Estimates for ideal, clean interfaces

F-43m ScNiSb(110) on R-3m B6As(10-11) / ML-r2SCAN+rVV10 / interface separation energy 2.34 J/m^2
Pmn21 Cu2MgSiS4(010) on P3121 GeO2(10-10) / ML-r2SCAN+rVV10 / interface separation energy 0.95 J/m^2
YPo(100) grown on bcc W(100) / ML-r2SCAN+rVV10 / interface separation energy 2.55 J/m^2
SrS₂(112) grown on RbLuO₂(0001) / ML-r2SCAN+rVV10 / interface separation energy 0.41 J/m^2
PdF₄(100) grown on GaF₃(101̄4) / ML-r2SCAN+rVV10 / interface separation energy 0.98 J/m^2
ScTe(101̄3) grown on LiPd(0001) / ML-r2SCAN+rVV10 / interface separation energy 2.69 J/m^2
Rh(111) grown on LaPd₃(111) / ML-r2SCAN+rVV10 / interface separation energy 3.44 J/m^2
ScAl₃(110) grown on rhombohedral Al₂O₃(0001) / ML-r2SCAN+rVV10 (remark: this method failed a lab check: work of separation) / interface separation energy 1.84 J/m^2
LaCu₂(0001) grown on TlInS₂(101̄0) / ML-r2SCAN+rVV10 (remark: this method failed a lab check: work of separation) / interface separation energy 1.89 J/m^2
Zr₂Se(010) grown on Sc₃InN(111) / ML-r2SCAN+rVV10 / interface separation energy 2.44 J/m^2
Pm-3m LiTl(110) on Pm-3m NdCd(110) / ML-r2SCAN+rVV10 / interface separation energy 1.46 J/m^2
Pd(111) grown on SrCuAs(101̄2) / ML-r2SCAN+rVV10 (remark: this method failed a lab check: work of separation) / interface separation energy 2.48 J/m^2
ZrB₂(101̄1) grown on YNiBi(110) / ML-r2SCAN+rVV10 (remark: this method failed a lab check: work of separation) / interface separation energy 2.32 J/m^2
Ta₂GaC(0001) grown on TiSi₂(010) (Fddd) / ML-r2SCAN+rVV10 / interface separation energy 4.12 J/m^2
W₅Si₃(100) grown on MgAg(110) / ML-r2SCAN+rVV10 / interface separation energy 2.14 J/m^2
Ni₂B(101) grown on K₂PdCl₄(111) / ML-r2SCAN+rVV10 (remark: this method failed a lab check: work of separation) / interface separation energy 1.2 J/m^2
PdTe₂(0001) grown on Fe₂O₃(011̄2) / ML-r2SCAN+rVV10 (remark: this method failed a lab check: work of separation) / interface separation energy 0.46 J/m^2
CdZnTe₂(001) [zincblende (100)] grown on MnO(100) / ML-r2SCAN+rVV10 / interface separation energy 0.73 J/m^2
I4/mmm TiGa3(001) on Pnma CoB(210) / ML-r2SCAN+rVV10 / interface separation energy 3.43 J/m^2
YNiBi(100) grown on LuN(100) / ML-r2SCAN+rVV10 / interface separation energy 1.25 J/m^2
Zr₂Ni(211) grown on CoGa(111) / ML-r2SCAN+rVV10 / interface separation energy 4.89 J/m^2
Pnma MoGe2(001) on P-3m1 SiTe2(10-10) / ML-r2SCAN+rVV10 / interface separation energy 1.92 J/m^2
Hf-ended HfB₂(0001)–Mo(110) interface / ML-r2SCAN+rVV10 (remark: this method has passed no lab check, and failed one on pairs that react) / work of interfacial separation per unit area 5.03 J/m^2
PrPt₂(100) grown on Sr₃Ti₂O₇(001) / ML-r2SCAN+rVV10 (remark: this method failed a lab check: work of separation) / interface separation energy 1.63 J/m^2
Co(0001) on SnO(001) (litharge structure) / ML-r2SCAN+rVV10 (remark: this method failed a lab check: a work of adhesion's change between two substrates) / work of interfacial separation per unit area 1.81 J/m^2
R-3c InF3(11-20) on F-43m AlSb(110) / ML-r2SCAN+rVV10 / interface separation energy 1.22 J/m^2
YScO₃(100) grown on ZnSe(110) / ML-r2SCAN+rVV10 / interface separation energy 1.18 J/m^2
Pm-3m HfRu(110) on P4/nmm BiOCl(001) / ML-r2SCAN+rVV10 (remark: this method failed a lab check: work of separation) / interface separation energy 0.82 J/m^2
P63/mmc La(0001) on Pm-3m VIr3(100) / ML-r2SCAN+rVV10 / interface separation energy 4.12 J/m^2
BaPd(010) grown on NbIr(110) / ML-r2SCAN+rVV10 / interface separation energy 1.91 J/m^2
CaO(001)–Re(0001) interface / ML-r2SCAN+rVV10 (remark: this method failed a lab check: a work of adhesion's change between two substrates) / work of interfacial separation per unit area 1.07 J/m^2
ScB₁₂(111) grown on CaHCl(001) / ML-r2SCAN+rVV10 (remark: this method failed a lab check: work of separation) / interface separation energy 0.32 J/m^2